formula	symmetry	theory	result
Ba2SiO4	I4/mmm, no. 139	ML-DFT (r2SCAN)	G-modulus 53 GPa
ReO3-type ScF3 (110)/hexagonal LaSeF (10-10) heterojunction	-	ML-r2SCAN+rVV10 with HSE06 band edges	valence band offset (film relative to the substrate) -4.9 eV